1. Be2Sn2AsP3 (space group C2): ML-DFT-r2SCAN largest longitudinal piezoelectric modulus d 1 pC/N
2. DyMg2Al4Si2Ni3 (space group Pmmm): ML-DFT-r2SCAN r.m.s. Fermi speed 6.2 ×10⁵ m/s
3. R-3c Ga2O3(10-11) on Pbcm PbO(100): ML-r2SCAN+rVV10 interface dipole (ID) 1.2 eV
4. Si6NiAg2Rh (space group I4mm): ML-DFT-r2SCAN reflectance at a wavelength of 650 nm 55 %
5. CuTa16Mo7O48 (space group P1): ML-r2SCAN+U shifted to the HSE06 gap long-wavelength refractive index 2.5
6. IrPt6Ge (space group Fmmm): ML-DFT-r2SCAN maximum Drude plasma frequency 4.3 eV
7. TlSbP2S6 (space group Pm): ML-DD-r2SCANH with spin-orbit coupling DD-r²SCANH direct–fundamental gap difference Eg,dir − Eg 0.10 eV
8. YNi2GeP (space group I4mm): ML-DFT-r2SCAN energy of the lowest plasmon mode 18 eV
9. MnPdAl4 (space group Cmcm): ML-DFT-r2SCAN calculated density 4.9 g/cm^3
10. BaPd2Si2 (space group P4/mmm): ML-DFT-r2SCAN D(EF) 0.43 per eV per atom
11. YScS3 (space group C2): ML-DFT-HSE06 estimated band gap with SOC 2.3 eV
12. Rb3AlBi2S4I3Br (space group Pm): ML-r2SCAN+rVV10 shifted to the HSE06 gap direct optical absorption onset E_onset at 10 μm⁻¹ 3.3 eV
13. Ti3Zn8Ga2Ni21W2 (space group P-4m2): ML-DFT-r2SCAN absolute spin polarisation at the Fermi level 4 %
14. TlSbO3 (space group Pnma): ML-DFT-HSE06 electronic contribution to the polarizability 9 Å³ per formula unit
15. Mg5Ru3(CN2)2N6 (space group R-3m): ML-DFT-r2SCAN elastic modulus (E) 192 GPa
16. Sr3Ta2Sn7 (space group Cmmm): ML-DFT-r2SCAN reflectance at a wavelength of 650 nm 52 %